Estimated by a model fitted to DFT

IrSi(010) [Pnma] on a CsF(110) [Fm-3m] substrate by ML-r²SCAN+rVV10 (remark: this method failed a lab check: work of separation) → work of separation 1 J m-2
HfMo₂(111) [Fd-3m] on a Sr₂Si(100) [Pnma] substrate by ML-r²SCAN+rVV10 (remark: this method failed a lab check: work of separation) → work of separation 2.13 J m-2
NiB(010) [Cmcm] on a Ti₂GaC(0001) [P6₃/mmc] substrate by ML-r²SCAN+rVV10 → work of separation 4.67 J m-2
LiTa₃O₈(110) [C2/c] on a BaSnO₃(110) [Pm-3m] substrate by ML-r²SCAN+rVV10 → work of separation 1.12 J m-2
NbSi₂(0001) [P6₂22] on a TiB(210) [Pnma] substrate by ML-r²SCAN+rVV10 → work of separation 4.5 J m-2
Ni₃Ge(111) [Pm-3m] on a NbGa₃(101) [I4/mmm] substrate by ML-r²SCAN+rVV10 → work of separation 3.24 J m-2
Sr₂PdO₃(001) [Immm] on an AlF₃(0001) [R-3c] substrate by ML-r²SCAN+rVV10 → work of separation 0.47 J m-2
I41/amd Sn(100) on Pnma CaZrO3(100) by ML-r²SCAN+rVV10 (remark: this method failed a lab check: work of separation) → work of separation 0.75 J m-2
P6/mmm ZrB2(0001) on P6/mmm YCu5(0001) by ML-r²SCAN+rVV10 → work of separation 4.35 J m-2
Pb(100) [Fm-3m] on a SrS₂(112) [I4/mcm] substrate by ML-r²SCAN+rVV10 (remark: this method failed a lab check: work of separation) → work of separation 0.58 J m-2
Cu₂SnTe₃(010) [Imm2] on a La₂Zr₂O₇(110) [Fd-3m] substrate by ML-r²SCAN+rVV10 (remark: this method failed a lab check: work of separation) → work of separation 0.37 J m-2
Immm Li2PdO2(011) on I4/mcm RbN3(101) by ML-r²SCAN+rVV10 → work of separation 0.41 J m-2